ML-r2SCAN+rVV10 with HSE06 band edges predicts that single-layer HfSe2 in contact with AuIn2(111) (remark: this method failed a lab check) has an electron injection barrier of 0.21 eV.
ML-r2SCAN+rVV10 with HSE06 band edges gives single-layer GeS in contact with Pb(110) (remark: this method failed a lab check) an electron injection barrier of 0.84 eV.